Estimates, from a fitted model

# ML-estimated forbidden gap [eV]; ML-estimated Debye θ [K]; ML-estimated bulk modulus B [gigapascals]; ML-estimated enthalpy of formation [eV/atom]
Al₀.₉Ga₀.₁As₀.₆N₀.₄ is 1.71 470 110 -0.78
Li₂GeMoO₆ (R3) is 3.53 490 80 -2.1
BaSiAg₂Se₄ is 1.79 180 42 -0.9
NiMo₀.₂₅W₀.₇₅O₄ is 2.42 440 170 -1.9
MnZnCr4O8 (F-43m) is 2.82 570 200 -2.3
RbBiSeO is 1.29 170 35 -1.1
TeGaBr (P2₁/c) is 2.46 160 20 -0.73
K₅Li₆(BO₂)₁₁ is 6.64 450 42 -2.6
Ga₁.₇Te₀.₃Sb₀.₃ is 0.70 220 46 -0.15
KEu3SiBrO4 is 2.07 280 58 -2.9
CaCCs₂ is 1.70 110 12 0.05
Os₀.₃Re₀.₇O₂ is 0.35 470 290 -1.4
K3Nb9Se3.85S0.15O32 is 3.39 360 65 -2.3
ZrS₁.₈O₀.₂ is 1.90 290 46 -1.9
Na2HgSnS4 is 2.37 180 27 -0.79
IrBr₂ is 1.98 130 24 -0.38